Please note that all values here are machine-learned estimates of the indicated method's results, not actual calculations or measurements. Some random noise has been added.

The ML-predicted HSE06 data give the pairing energy (neutral defects, positive if bound) for v_O-C_Hf in HfSiO₄ (I4₁/amd, tetragonal) as about 0.9 eV.
Note on the Nb3Ge (A15)/Si(111) interface with the S_Si substitutional defect (remark: an idealized interface): interfacial dopant segregation energy with ML-predicted r2SCAN is -2.3 eV.
For the Mo-Cl pair (Mo$_{Ge}$–Cl$_{i}$) in α-Ge, we find the ML-predicted HSE06 complex binding energy (isolated defects minus complex) for neutral defects to be 1.1 eV.
As for vanadium at an interstitial site complexed with a silicon dopant on an oxygen site in anatase titania (I41/amd, No. 141), the complex binding energy (neutral defects, positive if bound) with ML-predicted HSE06 comes out at 0.7 eV.
The ML-predicted HSE06 result for the trapping energy (energy released when the neutral cluster binds one more neutral interstitial) of the defect in diamond cubic Si (Fd-3m) made by adding interstitial scandium to the vacancy-dopant cluster GeV is about 3.4 eV.
